Machine-learning estimates, not calculations

Within surrogate HSE06, a defect pair of a Li interstitial and Sr incorporated on the Sn sublattice in tetragonal rutile tin dioxide is found to have a binding energy for neutral pair from neutral constituents (positive = bound) of 2.75 eV.
Re on Ga's site next to interstitial N in wurtzite GaN (P63mc) was studied in ML-predicted HSE06, where its binding energy for Re_Ga (q = +1) + N_i (q = 0) ⇌ (Re_Ga-N_i) (q = +1) (positive = bound) equals 1.84 eV.
A defect pair of a Na interstitial and B incorporated on the Si sublattice in 4H-silicon carbide was studied in ML-estimated HSE06, where its binding energy for EF = Ev + Eg/2 (positive = bound) equals 0.93 eV.
Be on B's site next to In on B's site in h-BN (P63/mmc) was studied in ML-HSE06, where its binding energy for n-type limit, EF = Ec (positive = bound) equals -0.67 eV.